Calculated results with some random noise added

{"compound": "monoclinic ZrO₂", "space_group": "P2₁/c, No. 14", "system": "defect pair of Ca substituting for Zr and Ca substituting for Zr (Ca(Zr)–Ca(Zr))", "method": "approximate HSE06", "remark": "the host may rearrange around Ca_Zr–Ca_Zr(+1); a lower state of Ca_Zr–Ca_Zr(+1) may be missing; the host may rearrange around Ca_Zr(0)", "pairing energy (positive if bound) for Ca(Zr)[0] + Ca(Zr)[0] + h⁺ ⇌ (Ca(Zr)–Ca(Zr))[+1] [eV]": 0.77}
{"compound": "sapphire (Al₂O₃)", "system": "defect pair of interstitial O and C substituting for Al (Oᵢ–C(Al))", "method": "approximate HSE06", "pairing energy (positive if bound) for C(Al)[-1] + Oᵢ[-2] ⇌ (C(Al)–Oᵢ)[-3] [eV]": 2.23}
{"compound": "monoclinic HfO2", "space_group": "P21/c", "system": "C on O's site next to Sn on Hf's site", "method": "approximate HSE06", "pairing energy (positive if bound) for neutral pair from neutral constituents [eV]": 0.93}
{"compound": "rutile GeO₂", "space_group": "P4₂/mnm, No. 136", "system": "diffusion of Ge-site Si via Ge vacancies, q=-4", "method": "approximate r2SCAN", "migration barrier height along [0 0 1] [eV]": 2.46}
{"compound": "diamond cubic Si", "system": "defect pair of N at a substitutional site and Au at a substitutional site (N(Si)–Au(Si))", "method": "approximate HSE06", "remark": "at or just beyond a band edge in HSE06", "(-1/-2) charge transition level above the VBM [eV]": 1.21}
{"compound": "3C-SiC", "space_group": "F-43m", "system": "interstitial H next to interstitial H", "method": "approximate HSE06", "pairing energy (positive if bound) for Hᵢ[-1] + Hᵢ[+1] ⇌ (Hᵢ–Hᵢ)[0] [eV]": 1.32}
{"compound": "α-SnO", "space_group": "P4/nmm", "system": "F on O's site next to In on Sn's site", "method": "approximate HSE06", "pairing energy (positive if bound) for neutral pair from neutral constituents [eV]": 0.94}
{"compound": "B1 MgO", "system": "Sc substituting for Mg (Sc(Mg))", "method": "approximate HSE06", "(+1/0) charge transition level above the VBM [eV]": 6.19}
{"compound": "wurtzite GaN", "space_group": "P6₃mc, No. 186", "system": "C substituting for Ga (C(Ga))", "method": "approximate HSE06", "(+2/+1) charge transition level above the VBM [eV]": -0.06}
{"compound": "zinc blende SiGe", "system": "defect pair of a vacant Si site and a vacant Si site (Va(Si)–Va(Si)), ordered arrangement of the alloy atoms", "method": "approximate HSE06", "remark": "v_Si–v_Si(0) can rearrange into a lower defect; v_Si–v_Si(-2) can rearrange into a lower defect; v_Si–v_Si can rearrange into a lower defect", "(0/-2) charge transition level above the VBM [eV]": 0.44}
{"compound": "zinc blende InP", "system": "defect pair of Sn substituting for In and C substituting for P (Sn(In)–C(P))", "method": "approximate HSE06", "pairing energy (positive if bound) for C(P)[-1] + Sn(In)[+1] ⇌ (C(P)–Sn(In))[0] [eV]": 0.55}
{"compound": "bixbyite In₂O₃", "system": "defect pair of W substituting for In and C substituting for O (W(In)–C(O))", "method": "approximate HSE06", "remark": "a level of C_O–W_In may be missing", "pairing energy (positive if bound) for C(O)[+2] + W(In)[+3] + 4 e⁻ ⇌ (C(O)–W(In))[+1] [eV]": 2.65}